# Predictions of a model fitted to DFT for possibly hypothetical materials (not simulated directly)

1. P-4m2 AlInAs2(100) [zincblende (110)] on Fm-3m PbS(110): ML-r2SCAN+rVV10 with HSE06 band edges valence offset (film less substrate) 0.2 eV